Approximate values: calculated results with some random noise added.

With the approximate r2SCAN functional, the (+1/0) thermodynamic transition level above the valence band edge for the Ni_i–Bi_Si complex in diamond cubic elemental silicon works out to about 1.13 eV.
Checked the approximate HSE06 with spin–orbit coupling conduction band offset ΔEc (positive if lower in the first layer) for In0.6875Al0.1875Ga0.125As0.0625P0.9375/In0.4375Al0.5625As0.5625P0.4375 on GaAs(001) and got about 0.2 eV.
[approximate HSE06] The energy change on moving the impurity from the main interface site to the N site in the second atomic layer of GaN for Bi in place of N at the interface of Al0.25Ga0.75N on GaN(0001) (2.85×10¹⁴ per cm²) is about -0.01 eV.
According to approximate r2SCAN, the (0/−1) thermodynamic transition level above the valence band edge for Mg on Si's site next to P on Si's site in beta-Si3N4 (P63/m) equals about 0.03 eV.
